Machine-learning estimates, not calculations

* hexagonal LaZn5(0001) covered by cubic LaRh2(111): ML-r2SCAN+rVV10 work of separation 2.96 J/m²
* CaFe2O4-type SrY2O4(001) covered by tetragonal BaTiO3(110): ML-r2SCAN+rVV10 work of separation 1.78 J/m²
* Pm-3m RuAl(110) on F-43m SiC(110): ML-r2SCAN+rVV10 (remark: this method failed a lab check: work of separation) work of separation 4.26 J/m²
* orthorhombic CaCl2(010) covered by cubic Ir(100): ML-r2SCAN+rVV10 (remark: this method failed a lab check: work of separation) work of separation 0.9 J/m²
* tetragonal MoSi2(110) covered by hexagonal TiB2(0001): ML-r2SCAN+rVV10 work of separation 5.18 J/m²
* Fd-3m Ti2C(100) on Fd-3m CoCr2O4(100): ML-r2SCAN+rVV10 (remark: this method failed a lab check: work of separation) work of separation 3.9 J/m²
* tetragonal SrTiN2(001) covered by orthorhombic SrBi2Ta2O9(100): ML-r2SCAN+rVV10 work of separation 1.47 J/m²
* orthorhombic NiSi(001) covered by cubic ZrC(100): ML-r2SCAN+rVV10 work of separation 3.04 J/m²
* L12 NbRh3(100) covered by C15 MgCu2(100): ML-r2SCAN+rVV10 work of separation 3.67 J/m²
* orthorhombic ZrGe2(021) covered by hexagonal Zr5Ge3(10-10): ML-r2SCAN+rVV10 work of separation 2.92 J/m²
* monoclinic Nb2Se3(10-1) covered by tetragonal FePt(001): ML-r2SCAN+rVV10 work of separation 2.11 J/m²
* tetragonal KN3(001) covered by tetragonal SrS2(001): ML-r2SCAN+rVV10 work of separation 0.94 J/m²
* Zn(0001)–YF3(111) interface: ML-r2SCAN+rVV10 (remark: this method failed a lab check: a work of adhesion's change between two substrates) work of separation 0.35 J/m²
* orthorhombic NiGe(101) covered by monoclinic Ta6S(001): ML-r2SCAN+rVV10 work of separation 4.72 J/m²
* P63/mmc Dy(0001) on Fd-3m YRh2(110): ML-r2SCAN+rVV10 work of separation 3.56 J/m²
* cubic YZn(100) covered by cubic RhSi(100): ML-r2SCAN+rVV10 work of separation 3.2 J/m²
* orthorhombic FeP2(001) covered by monoclinic Bi2O3(010): ML-r2SCAN+rVV10 work of separation 0.86 J/m²
* La(001) on MgF2(110) (rutile structure): ML-r2SCAN+rVV10 (remark: this method failed a lab check: a work of adhesion's change between two substrates) work of separation 0.7 J/m²
* P-6m2 WN(10-10) on Fd-3m Mg2GeO4(110): ML-r2SCAN+rVV10 (remark: this method failed a lab check: work of separation) work of separation 1.19 J/m²
* cubic GaP(110) covered by perovskite Ti3AlN(100): ML-r2SCAN+rVV10 (remark: this method failed a lab check: work of separation) work of separation 1.75 J/m²
* chalcopyrite MgGeP2(110) covered by antiperovskite Ti3AlC(100): ML-r2SCAN+rVV10 (remark: this method failed a lab check: work of separation) work of separation 2.69 J/m²
* P4/nmm LaOBr(001) on Pbcm CaNb2O4(100): ML-r2SCAN+rVV10 work of separation 0.56 J/m²
* bcc Cs(100) covered by cubic Cu3Au(100): ML-r2SCAN+rVV10 work of separation 1.13 J/m²
* cubic CsBr(100) covered by face-centered cubic Ag(100): ML-r2SCAN+rVV10 (remark: this method failed a lab check: work of separation) work of separation 0.38 J/m²